Q: What does an ML model of a dielectric-dependent hybrid + SOC give for YScO₃/SrTiO₃ grown on SrZrO₃(001) (remark: this method failed a lab check)?
A: The barrier height for electrons going from YScO₃ to SrTiO₃ is -2.65 eV.

Q: What does an ML model of a dielectric-dependent hybrid + SOC give for BaTiO₃/LaScO₃ grown on Sr₀.₅Pb₀.₅Sn₀.₇₅Ti₀.₂₅O₃(001) (remark: this method failed a lab check)?
A: The barrier height for electrons going from BaTiO₃ to LaScO₃ is 2.78 eV.

Task: estimate the ML model of a dielectric-dependent hybrid + SOC result for β-Al1.25In0.25Ga0.5O3/β-Al0.25Ga1.75O3 on β-Al0.5In0.25Ga1.25O3(−201) (remark: this method failed a lab check).
Answer: barrier height for electrons going from β-Al₁.₂₅In₀.₂₅Ga₀.₅O₃ to β-Al₀.₂₅Ga₁.₇₅O₃ -0.61 eV

Q: What does an ML model of a dielectric-dependent hybrid + SOC give for Y₀.₅La₀.₅ScO₃/La₀.₅Y₀.₅Al₀.₂₅Sc₀.₇₅O₃ grown on LaAl₀.₇₅Y₀.₂₅O₃(001) (remark: this method failed a lab check)?
A: The barrier height for electrons going from La₀.₅Y₀.₅ScO₃ to La₀.₅Y₀.₅Al₀.₂₅Sc₀.₇₅O₃ is 0.12 eV.

Q: What does an ML model of a dielectric-dependent hybrid + SOC give for PbTi₀.₅Hf₀.₅O₃/SrZrO₃ grown on SrTiO₃(001) (remark: this method failed a lab check)?
A: The barrier height for electrons going from PbHf₀.₅Ti₀.₅O₃ to SrZrO₃ is 1.37 eV.

Task: estimate the ML model of a dielectric-dependent hybrid + SOC result for NaNb₀.₇₅Ta₀.₂₅O₃/LaLu₀.₂₅Sc₀.₇₅O₃ grown on BiScO₃(001) (remark: this method failed a lab check).
Answer: barrier height for electrons going from NaTa₀.₂₅Nb₀.₇₅O₃ to LaSc₀.₇₅Lu₀.₂₅O₃ 2.99 eV

Task: estimate the ML model of a dielectric-dependent hybrid + SOC result for β-Ga₁.₅In₀.₅O₃/β-Ga₁.₅Al₀.₅O₃ grown on β-Al₁.₅In₀.₅O₃(2̄01) (remark: this method failed a lab check).
Answer: barrier height for electrons going from β-In₀.₅Ga₁.₅O₃ to β-Al₀.₅Ga₁.₅O₃ 0.48 eV

Q: What does an ML model of a dielectric-dependent hybrid + SOC give for β-Ga₀.₅Al₁.₅O₃/β-In₀.₅Al₁.₅O₃ grown on β-Ga₂O₃(001) (remark: this method failed a lab check)?
A: The barrier height for electrons going from β-Al₁.₅Ga₀.₅O₃ to β-Al₁.₅In₀.₅O₃ is -0.44 eV.

Task: estimate the ML model of a dielectric-dependent hybrid + SOC result for β-Al₀.₇₅In₀.₅Ga₀.₇₅O₃/β-Ga₀.₇₅Al₁.₂₅O₃ grown on β-Al₀.₂₅In₀.₂₅Ga₁.₅O₃(010) (remark: this method failed a lab check).
Answer: barrier height for electrons going from β-Al₀.₇₅In₀.₅Ga₀.₇₅O₃ to β-Al₁.₂₅Ga₀.₇₅O₃ 1.24 eV

Q: What does an ML model of a dielectric-dependent hybrid + SOC give for SrSnO3/K0.5Na0.5NbO3 on Ba0.5Sr0.5Zr0.75Ti0.25O3(001) (remark: this method failed a lab check)?
A: The barrier height for electrons going from SrSnO₃ to K₀.₅Na₀.₅NbO₃ is -0.54 eV.

Task: estimate the ML model of a dielectric-dependent hybrid + SOC result for Ba0.5Pb0.5Hf0.75Sn0.25O3/BaSnO3 on SrHfO3(001) (remark: this method failed a lab check).
Answer: barrier height for electrons going from Ba₀.₅Pb₀.₅Hf₀.₇₅Sn₀.₂₅O₃ to BaSnO₃ -2.14 eV

Q: What does an ML model of a dielectric-dependent hybrid + SOC give for PbSnO₃/Pb₀.₅Sr₀.₅SnO₃ grown on BaSn₀.₅Ti₀.₅O₃(001) (remark: this method failed a lab check)?
A: The barrier height for electrons going from PbSnO₃ to Sr₀.₅Pb₀.₅SnO₃ is 0.13 eV.

Q: What does an ML model of a dielectric-dependent hybrid + SOC give for SrSn₀.₂₅Zr₀.₇₅O₃/Ba₀.₅Ca₀.₅Zr₀.₂₅Hf₀.₇₅O₃ grown on NdScO₃(001) (remark: this method failed a lab check)?
A: The barrier height for electrons going from SrZr₀.₇₅Sn₀.₂₅O₃ to Ba₀.₅Ca₀.₅Zr₀.₂₅Hf₀.₇₅O₃ is -0.40 eV.

Q: What does an ML model of a dielectric-dependent hybrid + SOC give for β-AlGaO₃/β-Ga₁.₂₅Al₀.₇₅O₃ grown on β-Al₀.₇₅In₀.₂₅GaO₃(010) (remark: this method failed a lab check)?
A: The barrier height for electrons going from β-AlGaO₃ to β-Al₀.₇₅Ga₁.₂₅O₃ is -0.31 eV.

Q: What does an ML model of a dielectric-dependent hybrid + SOC give for Pb₀.₅Sr₀.₅TiO₃/LaIn₀.₂₅Ga₀.₇₅O₃ grown on La₀.₅Y₀.₅Al₀.₅Lu₀.₅O₃(001) (remark: this method failed a lab check)?
A: The barrier height for electrons going from Sr₀.₅Pb₀.₅TiO₃ to LaGa₀.₇₅In₀.₂₅O₃ is 1.90 eV.

Task: estimate the ML model of a dielectric-dependent hybrid + SOC result for Ca₀.₅Sr₀.₅SnO₃/Bi₀.₅Y₀.₅ScO₃ grown on PbHf₀.₇₅Ti₀.₂₅O₃(001) (remark: this method failed a lab check).
Answer: barrier height for electrons going from Sr₀.₅Ca₀.₅SnO₃ to Y₀.₅Bi₀.₅ScO₃ 1.32 eV

Q: What does an ML model of a dielectric-dependent hybrid + SOC give for AgNbO3/CaZrO3 on LSAT(001) (remark: this method failed a lab check)?
A: The barrier height for electrons going from AgNbO₃ to CaZrO₃ is 2.83 eV.

Q: What does an ML model of a dielectric-dependent hybrid + SOC give for PbTiO₃/AgSb₀.₅Ta₀.₅O₃ grown on SrSnO₃(001) (remark: this method failed a lab check)?
A: The barrier height for electrons going from PbTiO₃ to AgTa₀.₅Sb₀.₅O₃ is 0.57 eV.

Q: What does an ML model of a dielectric-dependent hybrid + SOC give for SrZrO₃/KNbO₃ grown on BaTiO₃(001) (remark: this method failed a lab check)?
A: The barrier height for electrons going from SrZrO₃ to KNbO₃ is -2.55 eV.

Q: What does an ML model of a dielectric-dependent hybrid + SOC give for β-Al₀.₅In₀.₂₅Ga₁.₂₅O₃/β-In₀.₂₅Al₀.₇₅GaO₃ grown on β-Ga₂O₃(010) (remark: this method failed a lab check)?
A: The barrier height for electrons going from β-Al₀.₅In₀.₂₅Ga₁.₂₅O₃ to β-Al₀.₇₅In₀.₂₅GaO₃ is 0.29 eV.

Q: What does an ML model of a dielectric-dependent hybrid + SOC give for YGaO₃/NaSbO₃ grown on SrTiO₃(001) (remark: this method failed a lab check)?
A: The barrier height for electrons going from YGaO₃ to NaSbO₃ is -3.31 eV.

Q: What does an ML model of a dielectric-dependent hybrid + SOC give for BaGe₀.₅Hf₀.₅O₃/LaInO₃ grown on SrHf₀.₂₅Ti₀.₇₅O₃(001) (remark: this method failed a lab check)?
A: The barrier height for electrons going from BaHf₀.₅Ge₀.₅O₃ to LaInO₃ is -1.00 eV.

Task: estimate the ML model of a dielectric-dependent hybrid + SOC result for Ca₀.₅Pb₀.₅Zr₀.₅Hf₀.₅O₃/PbHfO₃ grown on PbZrO₃(001) (remark: this method failed a lab check).
Answer: barrier height for electrons going from Ca₀.₅Pb₀.₅Zr₀.₅Hf₀.₅O₃ to PbHfO₃ -1.20 eV

Task: estimate the ML model of a dielectric-dependent hybrid + SOC result for β-Al₀.₇₅In₀.₅Ga₀.₇₅O₃/β-Ga₁.₇₅In₀.₂₅O₃ grown on β-Al₀.₂₅Ga₁.₇₅O₃(010) (remark: this method failed a lab check).
Answer: barrier height for electrons going from β-Al₀.₇₅In₀.₅Ga₀.₇₅O₃ to β-In₀.₂₅Ga₁.₇₅O₃ -0.18 eV